Machine-learning estimates, not calculations

ML-predicted r2SCAN+rVV10 gives Pt(111) on a baddeleyite-structured ZrO2(111) substrate (remark: this method failed a lab check: a work of adhesion's change between two substrates) a work of separation of 1.24 J/m2.

ML-predicted r2SCAN+rVV10 gives P63/mmc NiSb(10-11) on I4/mmm NbPd3(001) a work of separation of 3.75 J/m2.

ML-predicted r2SCAN+rVV10 predicts that Cmcm HfGe2(010) on Pnma SrTa2O6(100) (remark: this method failed a lab check: work of separation) has a work of separation of 1.37 J/m2.

ML-predicted r2SCAN+rVV10 gives a cubic GaSb(110)/orthorhombic RuSb2(010) junction a work of separation of 1.34 J/m2.

ML-predicted r2SCAN+rVV10 gives Cmc21 Ge2ON2(110) on P2/c GdTaO4(001) a work of separation of 2.06 J/m2.

ML-predicted r2SCAN+rVV10 predicts that P63/mcm Ti5Si3(0001) on I4/mmm TiAl3(001) has a work of separation of 3.4 J/m2.

ML-predicted r2SCAN+rVV10 gives Cd(0001) on a VSi-terminated V3Si(001) substrate (remark: this method has passed no lab check, and failed one on pairs that react) a work of separation of 2.07 J/m2.

ML-predicted r2SCAN+rVV10 predicts that P63mc AlN(0001)A on Pnma GdAlO3(110) has a work of separation of 2.6 J/m2.

ML-predicted r2SCAN+rVV10 predicts that a cubic HfN(100)/tetragonal MnAl(001) junction has a work of separation of 2.81 J/m2.

ML-predicted r2SCAN+rVV10 predicts that NiAl(110) on SnO2-ended BaSnO3(001) (cubic perovskite structure) (remark: this method failed a lab check: a work of adhesion's change between two substrates) has a work of separation of 2.23 J/m2.

ML-predicted r2SCAN+rVV10 gives Im-3m Mo(100) on Pm-3m TiRu(110) a work of separation of 4.75 J/m2.

ML-predicted r2SCAN+rVV10 gives an orthorhombic CoB(001)/hexagonal BN(0001) junction (remark: this method failed a lab check: work of separation) a work of separation of 0.46 J/m2.

ML-predicted r2SCAN+rVV10 predicts that a cubic Mg3P2(110)/orthorhombic SrGd2O4(001) junction has a work of separation of 1.04 J/m2.

ML-predicted r2SCAN+rVV10 gives Zn(0001) on Si3N4(10−10) (α-silicon nitride structure) (remark: this method failed its lab check) a work of separation of 1.68 J/m2.

ML-predicted r2SCAN+rVV10 gives a tetragonal Nb4O5(100)/cubic HoRh(110) junction a work of separation of 3.47 J/m2.

ML-predicted r2SCAN+rVV10 predicts that a hexagonal ScTe(10-10)/cubic NiAl(110) junction has a work of separation of 0.98 J/m2.

ML-predicted r2SCAN+rVV10 gives a tetragonal Pa(110)/tetragonal RbAgO(110) junction (remark: this method failed a lab check: work of separation) a work of separation of 3.6 J/m2.

ML-predicted r2SCAN+rVV10 predicts that Y(0001) on Ti-ended PbTiO3(100) (tetragonal perovskite structure) (remark: this method failed a lab check: a work of adhesion's change between two substrates) has a work of separation of 2.92 J/m2.

ML-predicted r2SCAN+rVV10 predicts that a cubic ZrN(100)/cubic OsSi(100) junction (remark: this method failed a lab check: work of separation) has a work of separation of 3.97 J/m2.

ML-predicted r2SCAN+rVV10 gives a tetragonal SnO2(100)/trigonal CdAs2O6(10-10) junction a work of separation of 0.67 J/m2.

ML-predicted r2SCAN+rVV10 predicts that Pnma PtGe(001) on Fm-3m Ni(110) has a work of separation of 3.38 J/m2.

ML-predicted r2SCAN+rVV10 gives an orthorhombic HfGe2(010)/hexagonal WS2(0001) junction (remark: this method failed a lab check: work of separation) a work of separation of 0.76 J/m2.

ML-predicted r2SCAN+rVV10 predicts that a cubic InSb(110)/orthorhombic BaH2(011) junction has a work of separation of 0.92 J/m2.

ML-predicted r2SCAN+rVV10 predicts that a cubic Mo(110)/trigonal Si3N4(10-10) junction (remark: this method failed a lab check: work of separation) has a work of separation of 3.68 J/m2.

ML-predicted r2SCAN+rVV10 predicts that a cubic TiRu(111)/orthorhombic BiVO4(010) junction (remark: this method failed a lab check: work of separation) has a work of separation of 2.49 J/m2.

ML-predicted r2SCAN+rVV10 gives R-3m TlSbTe2(01-12) on I222 Ag2BaSnS4(010) a work of separation of 0.45 J/m2.

ML-predicted r2SCAN+rVV10 gives Fm-3m SrF2(110) on Pm-3m TlBr(110) a work of separation of 0.64 J/m2.

ML-predicted r2SCAN+rVV10 predicts that a cubic ScNi2(111)/trigonal SrMg2N2(0001) junction (remark: this method failed a lab check: work of separation) has a work of separation of 1.84 J/m2.

ML-predicted r2SCAN+rVV10 gives a cubic LaBi(100)/cubic ScPt(110) junction a work of separation of 1.58 J/m2.

ML-predicted r2SCAN+rVV10 gives a tetragonal CuAl2(110)/cubic YN(100) junction (remark: this method failed a lab check: work of separation) a work of separation of 1.59 J/m2.

ML-predicted r2SCAN+rVV10 predicts that a cubic CoAl(100)/hexagonal AuSn(10-11) junction has a work of separation of 3.82 J/m2.

ML-predicted r2SCAN+rVV10 gives a cubic BaO(100)/monoclinic Y2S3(10-1) junction a work of separation of 0.83 J/m2.